Neural-network predictions for known or invented materials:

| Formula | Space group | Method | Result |
|---|---|---|---|
| monoclinic CoCuS4 | C2/c, No. 15 | ML-r2SCAN+rVV10 | bulk over shear modulus 1.71 |
| monoclinic SnLa6S5 | C2/m, No. 12 | ML-r²SCAN | hydrostatic bulk modulus 75 GPa |
| orthorhombic Zn2TeO3F2 | Pnma, No. 62 | ML-r²SCAN | predicted least direct gap slope with log volume 0.59 eV |
| monoclinic Ga2CuSr8 | C2/m, No. 12 | ML-r²SCAN | rms Fermi velocity 2.41 ×10⁵ m/s |